Moreover, V5Al2Ge has an ML-estimated hardness of 7.9 GPa.